# Approximate values from a learned model for materials that may not exist (not calculations)

ML-r2SCAN shifted to the HSE06 gap predicts that Al1 Bi1 O8 V2 [No. 147] has a Abbe number of 19.7.
ML-r2SCAN+U shifted to the HSE06 gap predicts that F4 Rb1 Sb1 [No. 14] has a Abbe number of 37.4.
ML-r2SCAN+rVV10 shifted to the HSE06 gap gives C2H10YP [R32] a Abbe number of 23.8.
ML-r2SCAN+U shifted to the HSE06 gap gives K1 Lu1 O2 [No. 122] a Abbe number of 40.1.
ML-r2SCAN+rVV10 shifted to the HSE06 gap gives GaHSe [Pnnm] a Abbe number of 14.3.
ML-r2SCAN+rVV10 shifted to the HSE06 gap predicts that Ca4 Gd1 O11 Ru2 [No. 1] has a Abbe number of 6.9.
ML-r2SCAN+rVV10 shifted to the HSE06 gap gives Br6 Ca1 Li2 Na2 [No. 12] a Abbe number of 35.4.
ML-r2SCAN+U shifted to the HSE06 gap gives Ba2 Nb1 O6 Ru1 [No. 194] a Abbe number of 11.0.
ML-r2SCAN+rVV10 with independent particles and HSE06's gap gives YHS [P63/mmc] a Abbe number of 14.6.
ML-r2SCAN shifted to the HSE06 gap+SOC predicts that B1 Nb1 O5 Pb1 [No. 152] has a Abbe number of 23.6.
ML-r2SCAN+rVV10 shifted to the HSE06 gap gives O8 Ti1 W2 [No. 163] a Abbe number of 19.2.
ML-r2SCAN+rVV10 shifted to the HSE06 gap predicts that Ba2 Ra2 S3 Se3 Sr2 [No. 164] has a Abbe number of 13.4.
ML-r2SCAN+rVV10 shifted to the HSE06 gap gives C2H13B11RbNiO [No. 12] a Abbe number of 30.5.
ML-r2SCAN shifted to the HSE06 gap gives B2 Ca3 Se6 [No. 15] a Abbe number of 12.4.
ML-r2SCAN shifted to the HSE06 gap predicts that In2WO6 [P42/mnm] has a Abbe number of 19.5.
ML-r2SCAN+rVV10 with independent particles and HSE06's gap gives H3 S1 Se2 Y3 [No. 194] a Abbe number of 12.6.